Properties predicted by machine learning for known or invented materials (not first-principles results):

[ML-r2SCAN+rVV10] ordered K₀.₅Li₀.₅AgCl₂ (space group I222, no. 23): energy offset between the first and second valence bands = 1.527 eV
[ML-r2SCAN] ordered Ba₀.₄Ca₀.₆TcNO₄ (space group P1, no. 1): energy offset between the first and second valence bands = 0.013 eV
[ML-r2SCAN] In₂N₂O₂Sn (space group P3̄m1, no. 164): energy offset between the first and second valence bands = 0.002 eV
[ML-r2SCAN] Hg2SiO4 (space group I-42d): energy offset between the first and second valence bands = 0.011 eV
[ML-r2SCAN+rVV10] Br₆H₁₂PbSSi₉ (space group P1̄, no. 2): energy offset between the first and second valence bands = 0.135 eV
[ML-r2SCAN] Li₂O₇Se₂ (space group P2₁/c, no. 14): energy offset between the first and second valence bands = 0.000 eV
[ML-r2SCAN+rVV10] AsInSeZn (space group R3m, no. 160): energy offset between the first and second valence bands = 0.000 eV
[ML-r2SCAN] F₆GaK₂Tl (space group Fm3̄m, no. 225): energy offset between the first and second valence bands = 1.875 eV
[ML-r2SCAN] AlO(OH) (space group Pnma): energy offset between the first and second valence bands = 0.037 eV
[ML-r2SCAN+rVV10] F₂O₆Si₂Sn₂Sr (space group R3̄m, no. 166): energy offset between the first and second valence bands = 0.816 eV
[ML-r2SCAN] H₃₂O₃S₈Se₂₁ (space group P4̄m2, no. 115): energy offset between the first and second valence bands = 0.008 eV
[ML-r2SCAN] Al₇BiCs₇Cu₁₄NaTe₃₀ (space group P1̄, no. 2): energy offset between the first and second valence bands = 0.014 eV
[ML-r2SCAN] AuBaBiSe₃ (space group P2₁/m, no. 11): energy offset between the first and second valence bands = 0.387 eV
[ML-r2SCAN] MgMo2O7 (space group P-1): energy offset between the first and second valence bands = 0.009 eV
[ML-r2SCAN] UMoO6 (space group Amm2): energy offset between the first and second valence bands = 0.090 eV
[ML-r2SCAN+rVV10] Cs2Li3Br5 (space group C2/m): energy offset between the first and second valence bands = 0.034 eV
[ML-r2SCAN+rVV10] C₁₃H₁₃NOSe (space group P2₁, no. 4): energy offset between the first and second valence bands = 0.001 eV
[ML-r2SCAN] BrH₃Sr₂ (space group P3̄m1, no. 164): energy offset between the first and second valence bands = 1.946 eV
[ML-r2SCAN+rVV10] NaPaRb₂S₄ (space group P2/m, no. 10): energy offset between the first and second valence bands = 0.270 eV
[ML-r2SCAN] Rb4MoF10 (space group Cm): energy offset between the first and second valence bands = 0.044 eV
[ML-r2SCAN] Hf₆N₉Nd (space group Cmcm, no. 63): energy offset between the first and second valence bands = 0.015 eV
[ML-r2SCAN+rVV10] Cl₁₄CsFr₃Ge₅ (space group P3m1, no. 156): energy offset between the first and second valence bands = 0.648 eV
[ML-r2SCAN] PrS₆Y₃ (space group P2₁/m, no. 11): energy offset between the first and second valence bands = 0.360 eV
[ML-r2SCAN+rVV10] Br₄Zr (space group C2/m, no. 12): energy offset between the first and second valence bands = 0.010 eV
[ML-r2SCAN+rVV10] ordered Ge₀.₅Sn₀.₅F₃ (space group P2/c, no. 13): energy offset between the first and second valence bands = 0.244 eV
[ML-r2SCAN+rVV10] EuH₂I₂Sr (space group P4mm, no. 99): energy offset between the first and second valence bands = 0.008 eV
[ML-r2SCAN] Be₂GaN₄P (space group I4̄2m, no. 121): energy offset between the first and second valence bands = 0.156 eV
[ML-r2SCAN] RbGe3NbO9 (space group P-6c2): energy offset between the first and second valence bands = 0.002 eV
[ML-r2SCAN] Br₈Cs₃Tc (space group R3m, no. 160): energy offset between the first and second valence bands = 0.016 eV
[ML-r2SCAN] Ba2SbN3 (space group Cmcm): energy offset between the first and second valence bands = 0.005 eV
[ML-r2SCAN+rVV10] Br₃ISe (space group Pmn2₁, no. 31): energy offset between the first and second valence bands = 0.002 eV
[ML-r2SCAN] F₂₆H₁₄Rb₁₄Sn₃SrZn₇ (space group P3m1, no. 156): energy offset between the first and second valence bands = 0.690 eV